# Properties predicted by machine learning for real and hypothetical materials

Calculations on monolayer BiOI supported on Ir(110) with ML-r2SCAN+rVV10 yield an unrelaxed work of adhesion of 0.97 J/m^2.

With ML-r2SCAN+rVV10, we obtain for monolayer BiOBr on VS2 an unrelaxed work of adhesion of 0.25 J/m^2.

Calculations on monolayer PdS₂ supported on Pt(110) with ML-r2SCAN+rVV10 yield an unrelaxed work of adhesion of 1.81 J/m^2.

With ML-r2SCAN+rVV10, we obtain for monolayer h-BN supported on TiC(100) an unrelaxed work of adhesion of 0.40 J/m^2.

With ML-r2SCAN+rVV10, we obtain for monolayer Bi₂Se₃ supported on NbC(100) an unrelaxed work of adhesion of 0.66 J/m^2.

With ML-r2SCAN+rVV10, we obtain for monolayer PdS2 on Re(10-10) an unrelaxed work of adhesion of 5.27 J/m^2.

Calculations on monolayer SnS₂ supported on TiSe₂ with ML-r2SCAN+rVV10 yield an unrelaxed work of adhesion of 0.24 J/m^2.

Calculations on monolayer WSSe (Se side down) supported on Sn(101) with ML-r2SCAN+rVV10 yield an unrelaxed work of adhesion of 0.36 J/m^2.

With ML-r2SCAN+rVV10, we obtain for monolayer ZrSe₂ supported on CoSi₂(111) an unrelaxed work of adhesion of 0.69 J/m^2.

Calculations on monolayer Sb2Te3 on Re(0001) with ML-r2SCAN+rVV10 yield an unrelaxed work of adhesion of 1.78 J/m^2.

With ML-r2SCAN+rVV10, we obtain for monolayer SnSe on Nb(110) an unrelaxed work of adhesion of 4.10 J/m^2.

With ML-r2SCAN+rVV10, we obtain for monolayer GeSe supported on Sb(0001) an unrelaxed work of adhesion of 0.36 J/m^2.

Calculations on monolayer SnSe₂ supported on Ru(10-10) with ML-r2SCAN+rVV10 yield an unrelaxed work of adhesion of 6.08 J/m^2.

Calculations on monolayer MoSSe (S side down) supported on Au(100) with ML-r2SCAN+rVV10 yield an unrelaxed work of adhesion of 0.76 J/m^2.

With ML-r2SCAN+rVV10, we obtain for monolayer GaS on Al(100) an unrelaxed work of adhesion of 0.27 J/m^2.

With ML-r2SCAN+rVV10, we obtain for monolayer GeS supported on Ca₂N an unrelaxed work of adhesion of 2.28 J/m^2.